Output of a DFT surrogate for real and hypothetical materials (not first-principles results)

Zr2NiBi [#11] by ML-r2SCAN => plasma energy ħω_p 2.7 eV
Y4MnZnIn2Ga6Pt8 [#65] by ML-r2SCAN => plasma energy ħω_p 3.5 eV
UPt7Hg2 [C2/m] by ML-r2SCAN => plasma energy ħω_p 2.9 eV
Mg2Pd4In3 [#164] by ML-r2SCAN => plasma energy ħω_p 6.9 eV
Sr2ZnIn3 [#8] by ML-r2SCAN => plasma energy ħω_p 3.3 eV
Tb2Co2Si2C [C2/m] by ML-r2SCAN => plasma energy ħω_p 2.9 eV
La2MnGa5 [#63] by ML-r2SCAN => plasma energy ħω_p 2.2 eV
LaRuRhH2 [#15] by ML-r2SCAN => plasma energy ħω_p 3.4 eV
NdTa6FeC7 [#2] by ML-r2SCAN => plasma energy ħω_p 2.3 eV
Sr4PdIn3 [#166] by ML-r²SCAN, from the Fermi surface => average Drude plasma frequency 4.5 eV
Sr15Mg4AlIn8Ga2 [#123] by ML-r2SCAN => plasma energy ħω_p 3.6 eV
Y4Cu [#87] by ML-r2SCAN => plasma energy ħω_p 2.3 eV
Hf3Co7B2 [#194] by ML-r2SCAN => plasma energy ħω_p 2.0 eV
TiNbGeC [#164] by ML-r2SCAN => plasma energy ħω_p 4.5 eV
La2Al2Ge [#63] by ML-r2SCAN => plasma energy ħω_p 2.5 eV
Ba3MnAlAg3Ru2Au2 [#129] by ML-r2SCAN => plasma energy ħω_p 2.7 eV
Pd3Cu2Sb2 [#12] by ML-r2SCAN => plasma energy ħω_p 5.3 eV
Au7Zn5 [#2] by ML-r2SCAN => plasma energy ħω_p 6.8 eV
Rh2PdPt [P4mm] by ML-r2SCAN => plasma energy ħω_p 6.9 eV
PrPa2O6 [Immm] by ML-r2SCAN => plasma energy ħω_p 1.5 eV
HfTi3Zn7CoRh4 [#123] by ML-r2SCAN => plasma energy ħω_p 2.6 eV
TaTi2 [#59] by ML-r2SCAN => Drude plasma frequency calculated with r2SCAN 3.6 eV
Ta2V3Ge3Mo8Ru8 [Cmmm] by ML-r2SCAN => plasma energy ħω_p 3.5 eV
ReCl6 [R-3] by ML-r²SCAN+rVV10 => plasma energy ħω_p 1.1 eV
Si4Pd3Cu4 [#71] by ML-r2SCAN => plasma energy ħω_p 5.0 eV
BaAm2Mn3O9 [#165] by ML-r²SCAN+U => plasma energy ħω_p 1.8 eV
Hf9Al6CoMo3Ir [#164] by ML-r2SCAN => plasma energy ħω_p 2.3 eV
Ru2Pt3In [#187] by ML-r2SCAN => plasma energy ħω_p 4.8 eV
Hf2Mg2In [#127] by ML-r2SCAN => plasma energy ħω_p 3.0 eV
Sc16VP6W10O8 [#156] by ML-r2SCAN => plasma energy ħω_p 2.2 eV
Sr3Nb2As4 [#26] by ML-r2SCAN => plasma energy ħω_p 1.2 eV
Ti9NbBiSb [#62] by ML-r²SCAN, from the Fermi surface => average Drude plasma frequency 1.8 eV